Estimates, from a fitted model

For each compound: ML-estimated modulus of compression [GPa]; ML-estimated characteristic Debye temperature [K]; ML-estimated melting point [K]; ML-estimated hardness [HV]; ML-estimated formation enthalpy [eV/atom]
Zn3Cr2Si3PtO14 is 170, 530, 1707, 1157, -2.32
AgCoCl4 is 24, 170, 586, 106, -0.82
GdAu3 is 110, 170, 1574, 228, -0.62
La2IBr6Cl5 is 13, 130, 600, 80, -1.48
Y6DyRbS11 is 63, 280, 1807, 364, -2.32
PbK2Br6 is 14, 120, 700, 56, -1.28
AlEuGe (space group P63/mmc) is 50, 280, 1483, 386, -0.67
Ga9Nd4Te22 is 38, 190, 1129, 218, -0.81
MoBrO is 36, 230, 1222, 444, -1.40
Zr3Cu2O is 150, 320, 1643, 837, -1.07
Tb2BaGa2O7 is 140, 440, 1944, 898, -3.14
Cr3LaO6 is 170, 550, 2367, 1469, -2.76
Tb3Se3.9Al0.1 is 74, 240, 1969, 339, -2.09
V1.9C0.1Al20.2 is 90, 440, 1104, 350, -0.13
CoCa4Al6Ce2 (space group R-3m) is 55, 330, 1205, 373, -0.40
Ge2Co is 140, 400, 1150, 686, -0.14
RhInO3 is 210, 430, 1711, 1152, -1.42
Ga6As (space group R-3m) is 55, 270, 525, 308, -0.09
NaYbCoO3 is 110, 380, 1678, 687, -2.42
AlZr2N is 160, 540, 2371, 461, -1.22
Hf0.9Zr0.1B2 is 250, 730, 3535, 2067, -1.10
Zn0.93Be0.07Te is 52, 230, 1429, 154, -0.59
CuSr2Ge2O7 is 90, 380, 1708, 662, -2.33
NiAlNd is 80, 260, 1306, 547, -0.53